Rough figures, taken from calculations and perturbed at random

monoclinic gallium oxide, lithium at the gallium position paired with beryllium at the gallium position (LiGa–BeGa)
functional: approximate hybrid DFT (HSE06)
(0/-1) charge transition level above the VBM: 1.85 eV

4H-silicon carbide, carbon self-interstitial (Cᵢ)
functional: approximate hybrid DFT (HSE06)
(+1/0) charge transition level above the VBM: 1.61 eV

monoclinic hafnium oxide (P2₁/c), niobium at the hafnium position paired with magnesium at the hafnium position (NbHf–MgHf)
functional: approximate hybrid DFT (HSE06)
(-2/-3) charge transition level above the VBM: 5.5 eV

β-Si3N4 (P63/m), C on Si's site next to Ti on Si's site
functional: approximate hybrid DFT (HSE06)
remark: some electrons of C_Si–Ti_Si(-4) may be the host's own; C_Si–Ti_Si(-4) may not be converged
(-3/-4) charge transition level above the VBM: 5.5 eV

ordered Hf₀.₅Zr₀.₅O₂ (Pc), silicon at the hafnium position paired with magnesium at the hafnium position (SiHf–MgHf), an ordered alloy
functional: approximate hybrid DFT (HSE06)
remark: some electrons of Mg_Hf–Si_Hf(-4) may be the host's own; Mg_Hf–Si_Hf(-4) may not be converged
(-2/-4) charge transition level above the VBM: 5.36 eV

corundum (alumina), chlorine at the oxygen position (ClO)
functional: approximate hybrid DFT (HSE06)
remark: the host may rearrange around Cl_O(-1)
(+1/-1) charge transition level above the VBM: 8.12 eV

alpha-quartz silica (P3₂21), sodium at an interstitial site paired with gallium at the silicon position (Naᵢ–Ga_Si)
functional: approximate hybrid DFT (HSE06)
(+1/0) charge transition level above the VBM: 0.62 eV

h-boron nitride, oxygen at the nitrogen position paired with a boron-on-nitrogen antisite (ON–BN)
functional: approximate hybrid DFT (HSE06)
(+1/0) charge transition level above the VBM: 1.75 eV